| crystal | space group | case | method | work function φ [eV] |
|---|---|---|---|---|
| Tm5MgIn3 | P63/mcm | (10-10) face | ML-LDA | 4.12 |
| Mg3Pd4Sb | R-3m | (10-14) surface | ML-r2SCAN+rVV10 | 4.07 |